ML estimates (not calculations).

Calculations on K2Ti(NH2)6 (#120) with ML-r2SCAN yield a frequency ω of the strongest infrared-active mode of 951 cm⁻¹.
With ML-r2SCAN, we obtain for Pb2Ge2Se6 (P21/c) a frequency ω of the strongest infrared-active mode of 222 cm⁻¹.
Calculations on KC2N7O6 (#2) with ML-r2SCAN yield a frequency ω of the strongest infrared-active mode of 1607 cm⁻¹.
Calculations on Ca2ZrO4 (Pbam) with ML-r2SCAN yield a frequency ω of the strongest infrared-active mode of 261 cm⁻¹.
Calculations on Mg10GaW7N17 (#44) with ML-r2SCAN yield a frequency ω of the strongest infrared-active mode of 507 cm⁻¹.
Calculations on RbBaInMoO6 (#216) with ML-r2SCAN yield a frequency ω of the strongest infrared-active mode of 341 cm⁻¹.
Calculations on BiHfF7 (#4) with ML-r2SCAN yield a frequency ω of the strongest infrared-active mode of 438 cm⁻¹.
With ML-r2SCAN, we obtain for InAl2BS6 (#144) a frequency ω of the strongest infrared-active mode of 614 cm⁻¹.
Calculations on Na2IrH2F8 (C2/m) with ML-r2SCAN yield a frequency ω of the strongest infrared-active mode of 2737 cm⁻¹.
With ML-r2SCAN+rVV10 and r2SCAN, we obtain for Ba5CaSn6Te3S9 (Cm) a frequency ω of the strongest infrared-active mode of 157 cm⁻¹.
With ML-r2SCAN, we obtain for BaSr2RhO4Cl (#140) a frequency ω of the strongest infrared-active mode of 599 cm⁻¹.
Calculations on Hg2CoRuO6 (#12) with ML-r2SCAN+U and HSE06 yield a frequency ω of the strongest infrared-active mode of 521 cm⁻¹.
With ML-r2SCAN+U+rVV10 and HSE06, we obtain for ZnCrAuF10 (Cm) a frequency ω of the strongest infrared-active mode of 557 cm⁻¹.
With ML-r2SCAN, we obtain for Cd2P6O17 (P21/c) a frequency ω of the strongest infrared-active mode of 1042 cm⁻¹.
With ML-r2SCAN, we obtain for half-Heusler TaIrSn a frequency ω of the strongest infrared-active mode of 187 cm⁻¹.
With ML-r2SCAN and HSE06, we obtain for Cs2LiFe(CO)6 (Fm-3m) a frequency ω of the strongest infrared-active mode of 1944 cm⁻¹.
Calculations on Dy2S2Te (#139) with ML-r2SCAN yield a frequency ω of the strongest infrared-active mode of 235 cm⁻¹.
Calculations on KC2N7Se6 (#2) with ML-r2SCAN yield a frequency ω of the strongest infrared-active mode of 1720 cm⁻¹.
Calculations on CaCrF6 (P-1) with ML-r2SCAN+U and HSE06 yield a frequency ω of the strongest infrared-active mode of 546 cm⁻¹.
With ML-r2SCAN+rVV10 and r2SCAN, we obtain for SiS (#187) a frequency ω of the strongest infrared-active mode of 429 cm⁻¹.
With ML-r2SCAN+U and HSE06, we obtain for LiMnH4P4O14 (P-1) a frequency ω of the strongest infrared-active mode of 2928 cm⁻¹.
With ML-r2SCAN+rVV10 and r2SCAN, we obtain for HgCdS2 (#31) a frequency ω of the strongest infrared-active mode of 208 cm⁻¹.
Calculations on Na4ZnTeO6 (#2) with ML-r2SCAN+U and HSE06 yield a frequency ω of the strongest infrared-active mode of 443 cm⁻¹.
Calculations on K5Pr4Ti4O16F (I-4) with ML-r2SCAN yield a frequency ω of the strongest infrared-active mode of 404 cm⁻¹.
Calculations on Li3Re2Si6Ir3O25 (#99) with ML-r2SCAN and HSE06 yield a frequency ω of the strongest infrared-active mode of 907 cm⁻¹.
With ML-r2SCAN+rVV10 and r2SCAN, we obtain for Zn3As2S2 (C222) a frequency ω of the strongest infrared-active mode of 260 cm⁻¹.
Calculations on Cs3Cu6SO12 (#81) with ML-r2SCAN+rVV10 and r2SCAN yield a frequency ω of the strongest infrared-active mode of 928 cm⁻¹.
Calculations on OsMoSeS3 (#156) with ML-r2SCAN+rVV10 and r2SCAN yield a frequency ω of the strongest infrared-active mode of 326 cm⁻¹.
With ML-r2SCAN, we obtain for Cs4SnF6 (#167) a frequency ω of the strongest infrared-active mode of 221 cm⁻¹.
With ML-r2SCAN, we obtain for Ba3Nb3N7 (#129) a frequency ω of the strongest infrared-active mode of 353 cm⁻¹.
With ML-r2SCAN+rVV10 and r2SCAN, we obtain for MgCsSbTe4 (#82) a frequency ω of the strongest infrared-active mode of 230 cm⁻¹.
Calculations on Tl3InF6 (#167) with ML-r2SCAN yield a frequency ω of the strongest infrared-active mode of 367 cm⁻¹.